Machine-learning estimates, not calculations

ML-estimated HSE06 predicts that the 1NN complex of Si at a site normally held by N with As substituting for N in wurtzite GaN [P63mc] has a charge-conserving binding energy for As_N(0) + Si_N(0) → As_N–Si_N(0) of 0.56 eV.

ML-HSE06 predicts that a nearest-neighbor pair of a Mn atom at an interstitial site and Zn replacing an Y atom in bixbyite Y2O3 has a complex binding energy for total charge +1 of 1.63 eV.

estimated HSE06 gives the N_B-Ta_B complex in hexagonal BN a binding energy (positive if they attract) (N_B(0) + Ta_B(-2) → N_B–Ta_B(-2)) of 2.48 eV.

surrogate HSE06 predicts that Mg substituting for Ga paired with Na in place of one Ga atom in In0.5Ga0.5As, with In and Ga in alternate (001) planes (the real alloy is mostly random) has an energy gain upon Mg_Ga(-1) + Na_Ga(-2) → Mg_Ga–Na_Ga(-3) of -0.62 eV.

surrogate HSE06 predicts that a Cr_i interstitial paired with a Cu_i interstitial in alpha-Al2O3 [R-3c] has an energy released by the reaction Cr_i(+3) + Cu_i(+3) → Cr_i–Cu_i(+6) of -2.23 eV.

estimated HSE06 gives one Sn atom in place of a host Hf atom and an extra Na atom between lattice sites on neighbouring sites in monoclinic HfO2 a binding energy evaluated at the host's own trapped hole's level of 0.14 eV.

ML-HSE06 gives the first-neighbour pair formed by the C_Si substitutional defect and the Fe_i defect in α-quartz SiO2 [P3221] a binding energy of the -1 complex of 1.97 eV.

estimated HSE06 predicts that substitutional Sc on the Mo site in the first coordination shell of Y occupying one Mo site in 2H-MoS2 [P63/mmc] has a stabilization energy of the pair in Sc_Mo(-1) + Y_Mo(-1) + h⁺ → Sc_Mo–Y_Mo(-1) of 0.23 eV.